# Estimates from a network trained on simulations for real and hypothetical materials

formula, symmetry, theory, remark, minimum lattice thermal conductivity [W/(m K)]
CaBiCuS3, P2_1/m, ML-r2SCAN+rVV10, -, 0.611
CoOs4, R-3m, ML-r2SCAN meta-GGA, "probably metallic, and in good metals electrons carry most of the heat", 1.20
NbCr7Ni4Rh12, P-1, ML-r2SCAN meta-GGA, "probably metallic, and in good metals electrons carry most of the heat", 1.24
NiCo2Se4, P4/mbm, ML-r2SCAN meta-GGA, "probably metallic, and in good metals electrons carry most of the heat", 0.775
HfGaMoNb, P4mm, ML-r2SCAN meta-GGA, "probably metallic, and in good metals electrons carry most of the heat", 0.85
BaLaGaGe2PRu4, I4mm, ML-r2SCAN meta-GGA, "probably metallic, and in good metals electrons carry most of the heat", 0.727
Zr5ZnAs3, P6_3/mcm, ML-r2SCAN meta-GGA, "probably metallic, and in good metals electrons carry most of the heat", 0.97
HfZrNbIr, P4mm, ML-r2SCAN meta-GGA, "probably metallic, and in good metals electrons carry most of the heat", 0.660
Zr10W, C2/m, ML-r2SCAN meta-GGA, "probably metallic, and in good metals electrons carry most of the heat", 0.598
SrIr2Si, Cmcm, ML-r2SCAN meta-GGA, "probably metallic, and in good metals electrons carry most of the heat", 0.700
CrH23C26N7O8, P1, ML-r2SCAN+rVV10, -, 1.04
Sc4Ba5Ga, Fmm2, ML-r2SCAN meta-GGA, "probably metallic, and in good metals electrons carry most of the heat", 0.296